Calculated results with some random noise added

approximate DFT-HSE06 predicts that an O vacancy defect (VO) in α-tin monoxide has an E(0/2+) - E_VBM of 0.23 eV.
approximate DFT-HSE06 gives a substitutional Ca impurity at the Hf site neighboring a substitutional Lu impurity at the Hf site (CaHf–LuHf) in monoclinic hafnium oxide (remark: the host may rearrange around Ca_Hf–Lu_Hf(+2); the host may rearrange around Ca_Hf–Lu_Hf(+1)) an E(+/2+) - E_VBM of 0.31 eV.
approximate DFT-HSE06 gives Mg on Ti's site next to Mg on Ti's site in tetragonal SrTiO3 (space group I4/mcm) (remark: sensitive to the host's soft mode; the perfect host can distort, which the reference lacks; the host may rearrange around Mg_Ti–Mg_Ti(-2)) an E(4−/2−) - E_VBM of 1.17 eV.
approximate DFT-HSE06 gives a substitutional Nb impurity at the Mo site neighboring a Mo vacancy defect (NbMo–VMo) in 2H-molybdenum disulfide an E(2−/−) - E_VBM of 0.4 eV.
approximate DFT-HSE06 predicts that a substitutional F impurity at the O site neighboring an O vacancy defect (FO–VO) in cubic scandium oxide (space group Ia-3) has an E(−/0) - E_VBM of 5.83 eV.
approximate DFT-HSE06 gives a substitutional N impurity at the O site neighboring a Cu vacancy defect (NO–VCu) in cuprite cuprous oxide an E(−/0) - E_VBM of 0.73 eV.
approximate DFT-HSE06 predicts that a substitutional Mg impurity at the Si site neighboring a N vacancy defect (MgSi–VN) in beta-silicon nitride (space group P63/m) has an E(−/+) - E_VBM of 1.62 eV.
approximate DFT-HSE06 predicts that O on C's site next to Sn on C's site in C (space group Fd-3m) has an E(2−/−) - E_VBM of 4.27 eV.
approximate DFT-HSE06 predicts that H at an interstitial site neighboring H at an interstitial site (H_i–H_i) in cubic yttrium oxide (space group Ia-3) has an E(2−/0) - E_VBM of 3.45 eV.
approximate DFT-HSE06 predicts that P on Si's site next to a vacancy of Hf in HfSiO4 (space group I41/amd) (remark: the host may rearrange around P_Si–v_Hf(+1); P_Si–v_Hf can rearrange into a lower defect) has an E(−/+) - E_VBM of 1.63 eV.
approximate DFT-HSE06 gives a substitutional Mg impurity at the Si site neighboring Na at an interstitial site (Mg_Si–Na_i) in alpha-quartz silica an E(−/0) - E_VBM of 1.87 eV.
approximate DFT-HSE06 gives a substitutional Si impurity at the Al site neighboring an Al vacancy defect (SiAl–VAl) in wurtzite aluminum nitride (space group P63mc) an E(+/2+) - E_VBM of 0.32 eV.
approximate DFT-HSE06 gives Bi on Si's site next to interstitial N in diamond cubic Si (space group Fd-3m) an E(+/2+) - E_VBM of 0.43 eV.
approximate DFT-HSE06 predicts that a substitutional As impurity at the Si site neighboring a C vacancy defect (AsSi–VC) in 4H-silicon carbide (space group P63mc) has an E(−/0) - E_VBM of 2.15 eV.
approximate DFT-HSE06 gives a Si vacancy defect (VSi) in zinc-blende SiGe (alloy with ordered site occupancy) an E(3−/2−) - E_VBM of 0.91 eV.
approximate DFT-HSE06 predicts that a Ga-on-As antisite defect neighboring a substitutional In impurity at the Ga site (GaAs–InGa) in zinc-blende gallium arsenide has an E(−/0) - E_VBM of 0.4 eV.
approximate DFT-HSE06 gives a substitutional F impurity at the O site neighboring F at an interstitial site (F_O–F_i) in IGZO (InGaZnO4) (space group P2/m) (alloy with ordered site occupancy) an E(+/2+) - E_VBM of 0.13 eV.
approximate DFT-HSE06 gives a substitutional Al impurity at the Ti site neighboring a substitutional N impurity at the O site (AlTi–NO) in anatase titanium dioxide (remark: Al_Ti–N_O(+6) may not be converged) an E(4+/6+) - E_VBM of 1.98 eV.
approximate DFT-HSE06 gives F on O's site next to a vacancy of In in bixbyite In2O3 (space group Ia-3) (remark: the host may rearrange around F_O–v_In(+2); the host may rearrange around F_O–v_In(+1)) an E(+/2+) - E_VBM of 0.74 eV.
approximate DFT-HSE06 gives a substitutional C impurity at the O site neighboring F at an interstitial site (C_O–F_i) in m-zirconia (remark: C_O–F_i(+2) can rearrange into a lower defect; C_O–F_i(0) can rearrange into a lower defect; the host may rearrange around C_O–F_i(0); C_O–F_i can rearrange into a lower defect) an E(0/2+) - E_VBM of 3.22 eV.
approximate DFT-HSE06 predicts that a substitutional O impurity at the F site neighboring interstitial F (O_F–F_i) in cubic calcium fluoride (remark: O_F–F_i(+1) has rearranged away from the named sites) has an E(0/+) - E_VBM of 1.16 eV.
approximate DFT-HSE06 predicts that Ga vacancy in wurtzite GaN (space group P63mc) has an E(2−/−) - E_VBM of 1.43 eV.
approximate DFT-HSE06 predicts that a N-on-B antisite defect neighboring H at an interstitial site (N_B–H_i) in h-boron nitride (remark: the host may rearrange around N_B–H_i(-1)) has an E(−/0) - E_VBM of 3.98 eV.
approximate DFT-HSE06 predicts that a substitutional Ca impurity at the Ga site neighboring a substitutional Zn impurity at the Ga site (CaGa–ZnGa) in monoclinic gallium oxide (remark: the host may rearrange around Ca_Ga–Zn_Ga(+1)) has an E(0/+) - E_VBM of 0.5 eV.
approximate DFT-HSE06 gives a substitutional N impurity at the O site neighboring a substitutional Y impurity at the La site (NO–YLa) in hexagonal lanthanum oxide an E(−/0) - E_VBM of 2.7 eV.
approximate DFT-HSE06 predicts that a substitutional C impurity at the N site neighboring an O vacancy defect (CN–VO) in sinoite (disilicon dinitride oxide) (remark: at or just beyond a band edge in HSE06) has an E(3−/2−) - E_VBM of 6.95 eV.
approximate DFT-HSE06 predicts that a substitutional C impurity at the Al site neighboring a substitutional Mg impurity at the Al site (CAl–MgAl) in sapphire (alumina) has an E(−/0) - E_VBM of 5.04 eV.
approximate DFT-HSE06 predicts that a substitutional Na impurity at the Mg site (NaMg) in rock-salt magnesium oxide has an E(−/0) - E_VBM of 0.21 eV.
approximate DFT-HSE06 gives a substitutional N impurity at the O site neighboring an Al vacancy defect (NO–VAl) in rhombohedral lanthanum aluminate an E(3−/+) - E_VBM of 2.17 eV.
approximate DFT-HSE06 gives a vacancy of B next to interstitial H in cubic BAs (space group F-43m) (remark: at or just beyond a band edge in HSE06) an E(0/+) - E_VBM of 0.14 eV.
approximate DFT-HSE06 gives Te on P's site next to a vacancy of P in zinc-blende GaP (space group F-43m) (remark: Te_P–v_P can rearrange into a lower defect) an E(0/2+) - E_VBM of 0.59 eV.
approximate DFT-HSE06 gives a substitutional Sb impurity at the Ge site neighboring a Ge vacancy defect (SbGe–VGe) in rutile germanium dioxide (space group P42/mnm) (remark: the host may rearrange around Sb_Ge–v_Ge(+3); a lower state of Sb_Ge–v_Ge(+3) may be missing; the host may rearrange around Sb_Ge–v_Ge(+1)) an E(+/3+) - E_VBM of -0.19 eV.